Machine-learning estimates, not calculations

formula & symmetry & system & functional & result \\
\hline
ZnTe & F-43m & W migration by the interstitial mechanism, zinc-blende, charge +1 & surrogate r2SCAN & activation energy for migration 1.1 eV \\
Ga2O3 & C2/m & C interstitial in charge state +2, β-phase & estimated r2SCAN & energy barrier for diffusion (excluding formation) 1.32 eV \\
Si & Fd-3m & Au interstitial with charge -1, diamond-cubic & estimated r2SCAN & activation energy for migration 0.59 eV \\
tetragonal ZrO2 & - & +2 state of Ni_Zr + V_Zr complex & estimated r2SCAN & rate-limiting migration barrier 3.52 eV \\
W & - & B_W–V_W pair, bcc & ML-estimated r2SCAN & migration barrier 1.83 eV \\
SiC & - & Y_Si + V_Si complex in the +1 charge state, 3C & ML-predicted r2SCAN & migration barrier 5.62 eV \\
zinc-blende GaAs & - & O_i in the 0 charge state & ML-r2SCAN & migration barrier 1.94 eV \\
cubic BN & - & interstitial Al atoms, q = -1 & ML-estimated HSE06 & kinetic barrier to long-range diffusion 2.71 eV \\
SnO & P4/nmm & mobile interstitial Mo [0], tetragonal & ML-predicted r2SCAN & kinetic barrier to long-range diffusion 1.28 eV \\
ZnO & - & 0 state of interstitial Cr atoms, wurtzite & ML-predicted r2SCAN & rate-limiting migration barrier 0.92 eV \\
germanium & - & Sb on interstitial sites, q = +1 & surrogate HSE06 & hopping barrier for long-range diffusion 0.9 eV \\
Y3Al5O12 & - & N_O bound to a nearest-neighbour O vacancy in charge state +3, garnet & surrogate HSE06 & energy barrier for diffusion (excluding formation) 1.79 eV \\
Y2O3 & Ia-3 & -2 state of mobile interstitial Ge, bixbyite & ML-predicted HSE06 & migration barrier 1.38 eV \\
ZnS & F-43m & Mo_Zn + V_Zn complex with charge -1, zinc-blende & ML-r2SCAN & diffusion barrier 1.75 eV \\
orthorhombic NiSi & - & S_Ni bound to a nearest-neighbour Ni vacancy & ML-r2SCAN & hopping barrier for long-range diffusion 2.11 eV \\
HfO2 & P21/c & vanadium migration by the interstitial mechanism, monoclinic, charge +3 & ML-predicted DFT-r2SCAN & migration barrier 2.56 eV \\